Surrogate-model predictions

## wurtzite GaN (space group P63mc), Hf in place of one Ga atom paired with a N vacancy
surrogate HSE06 results
stabilization energy of the pair in Hf_Ga(+1) + v_N(-1) → Hf_Ga–v_N(0): 1.16 eV

## 4H-CSi, Cu at an interstitial site paired with Si-site vanadium
ML-estimated DFT-HSE06 results
binding energy (positive if they attract) (vanadium_Si(-1) + Cu_i(+1) → vanadium_Si–Cu_i(0)): 1.29 eV

## h-BN, single Sr atom replacing B with Mg occupying one B site as its nearest neighbour
ML-predicted HSE06 results
binding energy (attraction positive) for Mg_B(0) + Sr_B(+1) → Mg_B–Sr_B(+1): 2.22 eV

## 2H-WSe2, substitutional Sr on the W site as a nearest neighbour of one Cl atom in place of a host Se atom
ML-estimated HSE06 results
stabilization energy of the pair in Cl_Se(+1) + Sr_W(-2) → Cl_Se–Sr_W(-1): 1.7 eV

## α-Al2O3, Cl_O-Na_i pair
ML-predicted HSE06 results
binding energy for Cl_O(+1) + Na_i(+1) → Cl_O–Na_i(+2): -0.17 eV

## diamond cubic Si (space group Fd-3m), Ni_i defect directly beside one Ni atom in an interstitial position
ML-estimated HSE06 results
energy gain upon Ni_i(0) + Ni_i(0) → Ni_i–Ni_i(0): 0.12 eV

## anatase TiO2, nearest-neighbour pair of substitutional Ga on the Ti site and the Cu-on-Ti substitution
estimated HSE06 results
binding energy (positive if they attract) (between neutral defects): 0.7 eV

## alpha-quartz SiO2 (space group P3221), complex of the O interstitial and an interstitial Cu atom at nearest-neighbour separation
ML-HSE06 results
pair binding energy (Cu_i(-1) + O_i(-2) → Cu_i–O_i(-3)): -0.59 eV